compound; space group; theory; optical anisotropy Δn in the long-wavelength limit
C9H11LiO3S; P21/m, #11; ML-r2SCAN+rVV10 shifted to the HSE06 gap; 0.178
Ba2HgTeO6; R-3, #148; ML-r2SCAN shifted to the HSE06 gap; 0.0144
UO3; Pbcm, #57; ML-r2SCAN shifted to the HSE06 gap; 0.126
UVNiH4NCl9; P-1, #2; ML-r2SCAN+U+rVV10 shifted to the HSE06 gap; 0.080
Ge20H24ZnN14O4; P-1; ML-r2SCAN+rVV10 shifted to the HSE06 gap; 0.094
CaTiO3; P4mm; ML-r2SCAN shifted to the HSE06 gap; 0.0220
KGdSnO3; R32; ML-r2SCAN+U shifted to the HSE06 gap; 0.101
Dy2ZrS5; Pnma; ML-r2SCAN shifted to the HSE06 gap; 0.060
C9H18Br4O5; P21; ML-r2SCAN+rVV10 shifted to the HSE06 gap; 0.049
CaZnO2; Pnma, #62; ML-r2SCAN shifted to the HSE06 gap; 0.032
B12H14I2N2; P21/c, #14; ML-r2SCAN+rVV10 shifted to the HSE06 gap; 0.097
ZnAlPTe; R3m; ML-r2SCAN shifted to the HSE06 gap; 0.032